Fe5N (space group C2/m, #12) was studied in ML-r²SCAN, where its intraband plasma frequency equals 3.46 eV.

Within ML-r²SCAN with HSE06 band edges, a Dy2Re/6H-SiC(000-1) stack (remark: this method failed a lab check; 4f levels left out) is found to have an electron Schottky barrier of 1.80 eV.

Within ML-HSE06, Na8CaMg3Np2S14 (space group P21/c) is found to have an estimated E_gap of 1.72 eV.

The (1 1 0) facet of LiHfNi4 (space group F-43m, #216) was studied in ML-RPBE, where its surface energy γ equals 1.84 J/m².

Within ML-r²SCAN+rVV10, P4/nmm ThOSe(001) on Fd-3m Gd2Ti2O7(110) (remark: this method failed a lab check) is found to have an interfacial work of separation of 0.51 J/m².

YCrMo2O8 (space group P2/c) was studied in ML-r²SCAN+U, where its shear elastic modulus equals 71 GPa.

Ni2PtZn (space group P4/mmm, #123) was studied in ML-r²SCAN, where its estimated E_gap equals 0.00 eV.

HfPd5As (space group P4/mmm, #123) was studied in ML-r²SCAN, where its enthalpy of formation equals -0.66 eV/atom.